Approximate values: calculated results with some random noise added.

System: a substitutional carbon impurity at the Si₀.₅Ge₀.₅/amorphous Ti₀.₅₀(Si,Ge)0.50 junction (sample 4, atomic plane 1, germanium site 3, adjacent to 4 titanium, 2 germanium and 1 silicon atoms); functional: approximate HSE06 with spin–orbit coupling; ΔSBH for electrons: about 0.10 eV.
The approximate r2SCAN+rVV10 with HSE06 band edges result for the valence band offset (WSe₂ relative to BiTeCl) of BiTeCl on WSe2 (remark: unreliable, as it has next to no gap; this method failed a lab check: barrier for holes) is about 1.6 eV.
Evaluating the valence band offset (CdTe relative to CeO₂) for CdTe(110) [F-43m] on a CeO₂(110) [Fm-3m] substrate with approximate r2SCAN+rVV10 with HSE06 band edges gives 1.91 eV.
Approximate r²SCAN predicts the E(solute at interface) − E(solute in bulk GaN) for the Sc-for-Ga or Sc-for-In substitution at the heterointerface of In₀.₂₅Ga₀.₇₅N on (0001)-oriented GaN (impurity sheet density 0.95×10¹⁴ cm⁻²) (remark: a nearly equal site gives another shift) to be 0.07 eV.
Evaluating the Eb for Al_Zr⁻ + Si_Hf⁻ ⇌ (Al_Zr-Si_Hf)²⁻ (> 0 is attractive) for a pair made of a Si-for-Hf substitution and an Al-for-Zr substitution in HfZrO₄ (hafnium zirconium oxide) (#7, chemically ordered alloy) (remark: some electrons of Al_Zr–Si_Hf(-2) may be the host's own) with approximate PBE0 gives -0.11 eV.
As for InAlAs (25% In)/InAlAs (81.25% In) grown on InP(001), the conduction band offset (In₀.₈₁₂₅Al₀.₁₈₇₅As relative to In₀.₂₅Al₀.₇₅As) with approximate HSE06 with spin–orbit coupling comes out at -0.4 eV.
The approximate PBE0 number for the ε(3+/2+) − Ev of a pair made of a vacancy on the O sublattice and a Hf-for-In substitution in bixbyite In₂O₃ is 2.5 eV.
For Fd-3m ZnGa2O4(100) on Pnma SrZrO3(010), the conduction band offset (ZnGa₂O₄ relative to SrZrO₃) at the approximate r2SCAN+rVV10 with HSE06 band edges level of theory is -1.77 eV.
Entry for monolayer WSi2N4 on Nb2CS2: approximate r2SCAN+rVV10 Wad (unrelaxed) = 0.4 J/m2.
The approximate r2SCAN+rVV10 with HSE06 band edges prediction for the valence band offset (VFeSb relative to Sr₂TiO₄) of F-43m VFeSb(110) on I4/mmm Sr2TiO4(001) is 3.34 eV.
The approximate HSE06 value of the band line-up shift (GaAs minus Ge) for substitutional Pb on the Ge site at the GaAs/Ge(110) interface (impurity sheet density 1.46×10¹⁴ cm⁻²) is 0.06 eV.
For the conduction band offset (β-Al₁.₂₅Ga₀.₇₅O₃ relative to β-Al₀.₂₅In₀.₂₅Ga₁.₅O₃) of β-Al₀.₂₅In₀.₂₅Ga₁.₅O₃/β-(Al₀.₆₂₅Ga₀.₃₇₅)₂O₃ grown on β-Ga₂O₃(010), approximate dielectric-dependent hybrid with spin–orbit coupling yields about 1.13 eV.
Modelling F-43m CuBr(100) on Pmc21 InGaN2(100) [wurtzite (11-20)] with approximate r2SCAN+rVV10, one finds that the work per unit area to separate the interface into two free surfaces is about 1.0 J/m2.
The short answer is that the approximate HSE06 Ec − ε(3+/2+) for a pair made of a N-for-O substitution and a Ga-for-Al substitution in sapphire (Al₂O₃) is about 6.5 eV.
Note on the 2D heterostructure MoSe₂/GeSe: conduction band offset (MoSe₂ relative to GeSe) with approximate r2SCAN+rVV10 with HSE06 band edges is -0.4 eV.
The Eb for N_O⁺ + V_O²⁺ ⇌ (N_O-V_O)³⁺ (> 0 is attractive) for N on O's site next to a vacancy of O in monoclinic HfO2 (P21/c), according to approximate HSE06, is about 0.34 eV.
